Estimates, from a fitted model

# ML-estimated shear modulus [GPa]; ML-estimated thermal conductivity κ [W/(m K)]; ML-estimated volume per atom V₀ [Å³ per atom]; ML-estimated formation enthalpy per atom [eV per atom]; ML-estimated tensile modulus [GPa]
Ag₂S₃O₇: 10.0 1.1 14.40 -1.02 26
KBaF₃: 19.4 2.4 20.4 -3.67 49
CsNaO [No. 62]: 12.3 1.1 21.8 -1.34 31
IrF4: 16.1 3.3 12.98 -1.48 43
Ga₂SrFe₂O₇: 39.6 3.9 13.48 -2.20 110
AlSi₅: 50 12 19.54 0.03 120
CoTiV: 68 16 13.56 -0.27 180
AsN: 44.8 19 15.14 0.16 110
CdInAgSe₃: 13.9 0.8 27.6 -0.55 39
YW₂: 66 21 19.85 0.04 170
Zr₄Os₃: 72 23 18.54 -0.49 190
Ti₆GaF₅: 58 2.6 13.08 -2.09 150
Mg₀.₉Mn₀.₁H₂O₂: 35.3 7.8 8.17 -1.84 80
Mg₂TiTeO₆: 46.7 2.2 12.50 -2.56 120
TaCuPN₃: 94 6.5 11.36 -0.58 240
BaTb₂Dy₂O₇ [No. 139]: 71 1.7 15.12 -3.73 170
YbB₂C₂: 97 35 10.11 -0.51 240
La₀.₃Hf₀.₇B₆.₀₉: 157 48 9.15 -0.46 370
Fe₀.₉₇Ni₀.₀₃: 76 68 11.79 0.01 200
Y₂Si₂S₇: 24.4 1.9 22.6 -1.55 65
Sm₂CoC [No. 194]: 29.9 3.7 20.3 -0.35 78
Co₃Sn₄: 60 7.9 17.45 -0.10 160
CeCu₂In₀.₁Ge₁.₉: 50 16 17.77 -0.55 130
F₃NaSr [No. 221]: 29.5 2.8 15.10 -3.69 72
Ga₂Fe: 63 3.2 13.72 -0.16 160
ZnBi2: 15.3 13 29.2 -0.02 41
Bi₂Pt₃O₉: 64 5.5 12.61 -0.90 170
GePtSi: 60 21 16.44 -0.41 160
Cd₀.₀₇Ga₀.₉₆Te₀.₀₄As₀.₉₃: 40.8 10 23.1 -0.39 100
Hf₂Zn₁₇: 55 29 15.27 -0.20 150
Te5Co: 22.0 1.4 27.8 -0.09 56
Ti₃Si₀.₂₉Ge₀.₇₁C₂: 133 33 12.19 -0.90 320